Surrogate-model predictions for materials that may not exist

We ran ML-GGA-PBEsol on B2C4Co6Sc (space group I4/mmm) and found that its intrinsic resistivity at 300 K is 46.4 μΩ·cm.